{"compound": "AlN(0001̄) contacted by Co₂P", "method": "ML-r2SCAN with HSE06 band edges", "remark": "this method failed a lab check", "Schottky barrier height for electrons [eV]": 2.56}
{"compound": "AlGaN₂(101̄0) contacted by MoSi₂", "method": "ML-r2SCAN with HSE06 band edges", "remark": "this method failed a lab check", "Schottky barrier height for electrons [eV]": 1.45}
{"compound": "orthorhombic Cu₃Sn(100)/rhombohedral SrCN₂(011̄2) interface", "method": "ML-r2SCAN+rVV10 with HSE06 band edges", "remark": "this method failed a lab check", "Schottky barrier height for electrons [eV]": 2.31}
{"compound": "MoBiCsSe₅", "space_group": "Pmna, no. 53", "system": "substitutional tin impurity at the bismuth site (Sn_Bi)", "method": "ML-HSE06", "remark": "further charges may be stable", "charge-state transition level (+/0) referenced to the VBM [eV]": 0.67}
{"compound": "Bi₃O₂S₃", "space_group": "I4/mmm, no. 139", "system": "interstitial hydrogen (Hᵢ)", "method": "an ML model of the study of a defect (r2SCAN+rVV10, against HSE06's band edges)", "remark": "further charges may be stable", "E_f(defect) at EF = (EV + EC)/2 for the most favorable chemical potentials [eV]": 0.82}
{"compound": "Sc5Ir4Si10", "space_group": "Fddd", "system": "(010) surface", "method": "ML-r2SCAN", "work function Φ [eV]": 4.23}
{"compound": "amorphous In43Sn43Co14 oxide", "method": "ML-r2SCAN+rVV10", "remark": "a learned potential made the glass", "energy of formation from the elements [eV per atom]": -1.78}
{"compound": "TaPrO₄", "space_group": "P4̄2₁m, no. 113", "method": "ML-r2SCAN", "εs": 35.6}